Machine-learning estimates, not calculations

Formula  Functional  Remark  Work of separation W_sep [J m-2]
FeNi (001) (P4/mmm) covered by Ti (10-10) (P6_3/mmc)  surrogate r2SCAN+rVV10  -  4.88
LaOS (110) (Cmce) covered by Cu2MgSiS4 (010) (Pmn2_1)  surrogate r2SCAN+rVV10  -  0.78
Cs (100) (Im-3m) covered by Ti6O (0001) (P-31c)  surrogate r2SCAN+rVV10  -  1.07
CaCrO4 (101) (I4_1/amd) covered by InSe (0001) (R3m)  surrogate r2SCAN+rVV10  -  0.3
CoSi (100) (P2_13) covered by LiGa (110) (Fd-3m)  surrogate r2SCAN+rVV10  -  2.07
Mo2N (001) (I4_1/amd) covered by FeCo (110) (Pm-3m)  surrogate r2SCAN+rVV10  -  3.57
Rh2S3 (100) (Pbcn) covered by ScAl3 (110) (Pm-3m)  surrogate r2SCAN+rVV10  this method failed a lab check: work of separation  2.45
LaNi2 (100) (Fd-3m) covered by NbIr3 (100) (Pm-3m)  surrogate r2SCAN+rVV10  -  4.13